Estimated by a model fitted to DFT

{"compound": "rhombohedral SbI3(01-12) on top of orthorhombic Na2S5(011)", "method": "ML-r2SCAN+rVV10", "work per unit area to separate the interface into two free surfaces [J/m²]": 0.3}
{"compound": "xenotime TbPO4(100) on top of cubic HfO2(111)", "method": "ML-r2SCAN+rVV10", "work per unit area to separate the interface into two free surfaces [J/m²]": 1.5}
{"compound": "tetragonal Sr4As2O(001) on top of anti-Ruddlesden–Popper Ca4Bi2O(001)", "method": "ML-r2SCAN+rVV10", "work per unit area to separate the interface into two free surfaces [J/m²]": 1.1}
{"compound": "cubic YZn(100) on top of cubic LiCl(100)", "method": "ML-r2SCAN+rVV10", "remark": "this method failed a lab check: work of separation", "work per unit area to separate the interface into two free surfaces [J/m²]": 0.8}
{"compound": "cubic LaZn(100) on top of cubic FeNi3(100)", "method": "ML-r2SCAN+rVV10", "work per unit area to separate the interface into two free surfaces [J/m²]": 3.8}
{"compound": "Fm-3m Th(100) on P42/mnm MgF2(110)", "method": "ML-r2SCAN+rVV10", "remark": "this method failed a lab check: work of separation", "work per unit area to separate the interface into two free surfaces [J/m²]": 0.8}
{"compound": "orthorhombic ZnSiN2(010) on top of monoclinic BiVO4(010)", "method": "ML-r2SCAN+rVV10", "work per unit area to separate the interface into two free surfaces [J/m²]": 2.1}
{"compound": "Cd(0001)/SrSnO3(001) (orthorhombic perovskite structure)", "method": "ML-r2SCAN+rVV10", "remark": "this method failed a lab check: a work of adhesion's change between two substrates", "reversible work per unit area to separate the interface into two free surfaces [J/m²]": 0.9}
{"compound": "C49 ZrSi2(021) on top of tetragonal CuBSe2(101)", "method": "ML-r2SCAN+rVV10", "remark": "this method failed a lab check: work of separation", "work per unit area to separate the interface into two free surfaces [J/m²]": 1.3}
{"compound": "orthorhombic Pt2Ge3(100) on top of hexagonal SrTa4O11(10-12)", "method": "ML-r2SCAN+rVV10", "remark": "this method failed a lab check: work of separation", "work per unit area to separate the interface into two free surfaces [J/m²]": 1.1}
{"compound": "D03 LaMg3(111) on top of B2 TiRe(111)", "method": "ML-r2SCAN+rVV10", "work per unit area to separate the interface into two free surfaces [J/m²]": 3.3}
{"compound": "La(001)/HfSi(111) (FeB structure)", "method": "ML-r2SCAN+rVV10", "remark": "this method has passed no lab check, and failed one on pairs that react", "reversible work per unit area to separate the interface into two free surfaces [J/m²]": 2.4}
{"compound": "orthorhombic Cu3Sn(021) on top of tetragonal GeO2(101)", "method": "ML-r2SCAN+rVV10", "remark": "this method failed a lab check: work of separation", "work per unit area to separate the interface into two free surfaces [J/m²]": 1}
{"compound": "bcc W(111) on top of rhombohedral PdCoO2(0001)", "method": "ML-r2SCAN+rVV10", "work per unit area to separate the interface into two free surfaces [J/m²]": 5.5}
{"compound": "cubic Ir(110) on top of trirutile Bi2MgO6(100)", "method": "ML-r2SCAN+rVV10", "remark": "this method failed a lab check: work of separation", "work per unit area to separate the interface into two free surfaces [J/m²]": 3.7}
{"compound": "Pm-3m KZnF3(110) on R-3m CuCrO2(1-102)", "method": "ML-r2SCAN+rVV10", "work per unit area to separate the interface into two free surfaces [J/m²]": 1}
{"compound": "hexagonal Sr3GaN3(0001) on top of cubic BeSe(111)A", "method": "ML-r2SCAN+rVV10", "work per unit area to separate the interface into two free surfaces [J/m²]": 1.6}
{"compound": "tetragonal Mo5Ge3(110) on top of C15 YNi2(110)", "method": "ML-r2SCAN+rVV10", "work per unit area to separate the interface into two free surfaces [J/m²]": 3.9}
{"compound": "P213 FeSi(100) on Fm-3m LiI(100)", "method": "ML-r2SCAN+rVV10", "work per unit area to separate the interface into two free surfaces [J/m²]": 0.9}
{"compound": "I-42d CdGeAs2(100) on P3121 Te(10-10)", "method": "ML-r2SCAN+rVV10", "work per unit area to separate the interface into two free surfaces [J/m²]": 0.6}
{"compound": "MAX-phase Zr2InN(0001) on top of rhombohedral CsGeI3(11-20)", "method": "ML-r2SCAN+rVV10", "remark": "this method failed a lab check: work of separation", "work per unit area to separate the interface into two free surfaces [J/m²]": 1.8}
{"compound": "Fd-3m HfMo2(100) on R-3m SrZrN2(10-14)", "method": "ML-r2SCAN+rVV10", "remark": "this method failed a lab check: work of separation", "work per unit area to separate the interface into two free surfaces [J/m²]": 2}
{"compound": "trigonal PtSe2(0001) on top of rhombohedral Sb2Te2Se(0001)", "method": "ML-r2SCAN+rVV10", "remark": "this method failed a lab check: work of separation", "work per unit area to separate the interface into two free surfaces [J/m²]": 0.3}
{"compound": "hexagonal WN(10-12) on top of tetragonal W2B(001)", "method": "ML-r2SCAN+rVV10", "work per unit area to separate the interface into two free surfaces [J/m²]": 5.9}